Si₃Te₄ (space group R3̄m, no. 166) / ML-r²SCAN / resistivity at 300 K: 56 μΩ cm
AgBr₁₂Pa₃Rb₂S₃ (space group Pnma, no. 62) / ML-r2SCAN+rVV10 (remark: without LO-TO splitting) / highest zone-center phonon: 381 cm-1
laurionite-type HIOSr, (1 0 1) slab, from the bulk band edges / ML-r2SCAN+rVV10 / ionization potential: 6.3 eV
non-crystalline SnO₂-Ta₂O₅-WO₃-In₂O₃ (molar ratio 69.8:14.8:11.8:3.6) / ML-r2SCAN+rVV10 (remark: a learned potential made the glass) / density: 6.9 g/cm³
monolayer InSe on MoSi2(110) / ML-r2SCAN+rVV10 / unrelaxed work of separation: 0.8 J/m²
K₆Ni₃O₂₀SiTe₃ (space group P2₁/m, no. 11) / ML-r2SCAN+U / shear modulus: 32 GPa
B₂FeLi₃Te₆ (space group I4̄2d, no. 122), (1 0 6) slab / ML-r²SCAN / surface energy: 0.3 J/m2
TbN(100) (Fm3̄m) with a RuO₂(110) (P4₂/mnm) overlayer / ML-r2SCAN+rVV10 (remark: this method failed a lab check) / work of separation: 1.5 J/m²